GaTaMo3S8 (Pmc21) was studied in ML-r²SCAN, where its effective mass of a hole (m*_h) equals 2.07 m_0.

Within ML-r2SCAN+rVV10, C11H15ClN4O (P-1) is found to have an effective mass of a hole (m*_h) of 9.2 m_0.

Within ML-r²SCAN, KPa(VO4)2 (R3) is found to have an effective mass of a hole (m*_h) of 4.9 m_0.

Within ML-r²SCAN, YSi3P5 (P212121) is found to have an effective mass of a hole (m*_h) of 1.22 m_0.

ordered LiIn0.5Al0.5Se2 (I-4) was studied in ML-r2SCAN+rVV10, where its effective mass of a hole (m*_h) equals 1.11 m_0.

ordered Rb2Ge0.5Si0.5Se3 (P1) was studied in ML-r2SCAN+rVV10, where its effective mass of a hole (m*_h) equals 4.7 m_0.

Within ML-r²SCAN, SrCdFe2As2F2 (Cc) is found to have an effective mass of a hole (m*_h) of 1.45 m_0.

Within ML-r2SCAN+rVV10, Ba4P2Se (Fd-3m) is found to have an effective mass of a hole (m*_h) of 4.6 m_0.

Within ML-r²SCAN, Sr4Ca2LuOs2RhO15 (P-1) is found to have an effective mass of a hole (m*_h) of 6.0 m_0.

Ca4Sb2O (I4/mmm) was studied in ML-r²SCAN, where its effective mass of a hole (m*_h) equals 0.46 m_0.

Sr3Al2ZrO8 (P-3m1) was studied in ML-r²SCAN, where its effective mass of a hole (m*_h) equals 4.1 m_0.

SrAg2O2 (I41/amd) was studied in ML-r²SCAN, where its effective mass of a hole (m*_h) equals 1.40 m_0.